Estimates for ideal, clean interfaces

When TiRu (111) grown on PdHg (110) is calculated with ML-estimated r2SCAN+rVV10, the work of separation is 2.94 J/m². We ran ML-estimated r2SCAN+rVV10 on Mo (111) grown on PbSe (111) (remark: this method failed a lab check: work of separation) and found that its work of separation is 2.34 J/m². When Tc (10-11) grown on VIr3 (111) is calculated with ML-estimated r2SCAN+rVV10, the work of separation is 5.54 J/m². We ran ML-estimated r2SCAN+rVV10 on ScPt (110) grown on BaAgSb (11-20) (remark: this method failed a lab check: work of separation) and found that its work of separation is 1.4 J/m². When Ni3Si (100) grown on MoGe2 (100) is calculated with ML-estimated r2SCAN+rVV10, the work of separation is 4.08 J/m². We ran ML-estimated r2SCAN+rVV10 on Cu2SiS3 (010) grown on ZrS2 (0001) and found that its work of separation is 0.23 J/m². When VB2 (10-11) grown on Y3Ge4 (001) is calculated with ML-estimated r2SCAN+rVV10, the work of separation is 2.66 J/m². When TiTe2 (0001) grown on NiSb2 (010) is calculated with ML-estimated r2SCAN+rVV10, the work of separation is 0.39 J/m². We ran ML-estimated r2SCAN+rVV10 on RuAl (100) grown on YGa2 (0001) and found that its work of separation is 4.7 J/m². When Hf2Ge (211) grown on V3Si (100) is calculated with ML-estimated r2SCAN+rVV10, the work of separation is 3.89 J/m². When ScTe (10-10) grown on Zr2Si (101) is calculated with ML-estimated r2SCAN+rVV10, the work of separation is 1.17 J/m². When the Pb (111)/Ca-ended CaSnO3 (010) (orthorhombic perovskite type) interface is calculated with ML-estimated r2SCAN+rVV10 (remark: this method failed a lab check: a work of adhesion's change between two substrates), the work of separation is 0.53 J/m². When Ir (100) grown on KLuS2 (10-14) is calculated with ML-estimated r2SCAN+rVV10 (remark: this method failed a lab check: work of separation), the work of separation is 1.49 J/m². We ran ML-estimated r2SCAN+rVV10 on Y2C (0001) grown on MgPd (111) and found that its work of separation is 2.71 J/m². We ran ML-estimated r2SCAN+rVV10 on CoGa3 (111) grown on rhombohedral Ga2O3 (0001) (remark: this method failed a lab check: work of separation) and found that its work of separation is 1.72 J/m². We ran ML-estimated r2SCAN+rVV10 on ScAl3 (111) grown on LaPt2 (111) and found that its work of separation is 3.04 J/m². When P63/mmc Er(0001) on I4/mcm Ba3SiO5(001) is calculated with ML-estimated r2SCAN+rVV10 (remark: this method failed a lab check: work of separation), the work of separation is 1.27 J/m². When La2O2Te (103) grown on Li2Se (110) is calculated with ML-estimated r2SCAN+rVV10, the work of separation is 0.67 J/m². We ran ML-estimated r2SCAN+rVV10 on Ni2Si (100) grown on HfSiS (001) and found that its work of separation is 1.73 J/m². We ran ML-estimated r2SCAN+rVV10 on MgSe (100) grown on RbGeI3 (100) and found that its work of separation is 0.25 J/m². We ran ML-estimated r2SCAN+rVV10 on I4/mmm Ba4As2O(110) on R-3m GeSb2Te4(0001) and found that its work of separation is 0.44 J/m². When Cmcm ZrSi(010) on Pm-3m YbIn(111) is calculated with ML-estimated r2SCAN+rVV10, the work of separation is 1.99 J/m². When YB12 (100) grown on In (110) is calculated with ML-estimated r2SCAN+rVV10, the work of separation is 1.97 J/m². When the Al (111)/Sr-ended SrHfO3 (010) (orthorhombic perovskite type) interface is calculated with ML-estimated r2SCAN+rVV10 (remark: this method failed a lab check: a work of adhesion's change between two substrates), the work of separation is 1.11 J/m².